ML estimates for known or invented materials

Crystal; Theory; Energy per unit interface area [J/m2]
RhPb/InGaAs2(001); ML-r²SCAN; 0.49
PtBi2 on diamond(111); ML-r²SCAN; 4.07